Estimates, from a fitted model

The ML-estimated coefficient of linear thermal expansion of Gd12 O19 Sr1 lies near 7.0 ×10⁻⁶ K⁻¹.